# Learned estimates of DFT results for known or invented materials (not calculations)

Q: What does ML-r2SCAN give for Fe5CoGa6 (space group I-4m2)?
A: The shear modulus of elasticity is 60 GPa.

Q: What does ML-r2SCAN+rVV10 give for Tb4Bi2O9 (space group I4/m)?
A: The shear modulus of elasticity is 40.6 GPa.

Task: estimate the ML-r2SCAN result for CaTiO3 (space group Pm-3m).
Answer: shear modulus of elasticity 118 GPa

Task: estimate the ML-r2SCAN result for NbTaCo (space group Amm2).
Answer: shear modulus of elasticity 75 GPa